At the ML-r2SCAN level, Fr2KYF6 (Fm-3m) shows a hole effective mass mh* of 9 m₀.
According to ML-r2SCAN+rVV10, the interchange of one Ba atom and one Al atom in ordered Ba2Al1.5Ga0.5Te5 (C2/c) (charge: 0) has a formation energy of a pair of neighbouring anti-site defects of 2.8 eV.
According to ML-r2SCAN+rVV10, the (10-14) surface plane of Bi4 In1 Po7 (P-3m1) has a surface energy γ of 0.4 J/m².
At the ML-r2SCAN+rVV10 level, C18H18AlNO (P-1) shows a hole effective mass mh* of 8 m₀.